# Values estimated by a neural network for known or invented materials

We ran ML-DFT-r2SCAN on a Pb3Al electrode on SiO2 (remark: a learned potential made the glass; this method failed a lab check) and found that its effective work function is 3.95 eV.
We ran ML-DFT-r2SCAN on the amorphous SiO2/HfO2 interface modified by an oxide layer of 75 at.% Al and 25 at.% Mo on a cation basis (remark: a learned potential made the glass; this method failed a lab check; the HfO2 is largely crystalline) and found that its threshold shift is 0.130 V.